Estimated by a model fitted to DFT

trigonal BaMg₂Sb₂(0001) on a cubic AlAs(111)B substrate
functional: surrogate r²SCAN+rVV10
work of separation: 1.36 J m⁻²

tetragonal Ca₄As₂O(001) on a cubic CsHgF₃(100) substrate
functional: surrogate r²SCAN+rVV10
work of separation: 2.57 J m⁻²

Fm-3m HfC(100) on P63/m Nb3Se4(10-10)
functional: surrogate r²SCAN+rVV10
work of separation: 1.56 J m⁻²

Fm-3m ZrN(100) on Pnma SrIn2O4(001)
functional: surrogate r²SCAN+rVV10
remark: this method failed a lab check: work of separation
work of separation: 2.02 J m⁻²